Surrogate-model predictions

According to ML-predicted r2SCAN, V_W-mediated P_W diffusion in bcc W [Im-3m] has a migration barrier of 1.95 eV. According to ML-predicted r2SCAN, Ga migration by the interstitial mechanism in ZnSe [F-43m] (zinc-blende, charge +3) has a migration barrier of 1.27 eV. At the ML-predicted r2SCAN level, Ru_i diffusion in polar orthorhombic HfO2 [Pca21] (charge state +3) shows a migration barrier of 3.24 eV. At the surrogate r2SCAN level, C_i diffusion in monoclinic ZrO2 [P21/c] (charge state +2) shows a migration barrier of 1.23 eV. According to surrogate HSE06, Mo_i diffusion in ordered zinc-blende In0.5Ga0.5As [P-4m2] (charge state +3) has a migration barrier of 1.36 eV. At the ML-r2SCAN level, As migration by the vacancy mechanism in NiSi2 [Fm-3m] (fluorite-type, on Ni's site, paired with a vacancy of Ni) shows a migration barrier of 3.01 eV. According to surrogate r2SCAN, Hf migration by the interstitial mechanism in WS2 [P63/mmc] (bulk 2H, charge +4) has a migration barrier of 1.54 eV. At the ML-estimated r2SCAN level, Ta_i diffusion in wurtzite AlN [P63mc] (charge state +5) shows a migration barrier of 2.33 eV. At the surrogate r2SCAN level, Cr_i diffusion in 3C-SiC [F-43m] (charge state +2) shows a migration barrier of 3.3 eV. According to ML-predicted r2SCAN, V_Al-mediated Ca_Al diffusion in zinc-blende AlAs [F-43m] (charge state -4) has a migration barrier of 2.13 eV. According to ML-predicted r2SCAN, V_Ti-mediated Y_Ti diffusion in anatase TiO2 [I41/amd] (charge state -5) has a migration barrier of 2.22 eV. According to ML-estimated r2SCAN, P migration by the vacancy mechanism in Al2O3 [C2/m] (θ-phase, on O's site, paired with a vacancy of O, charge -1) has a migration barrier of 4.34 eV.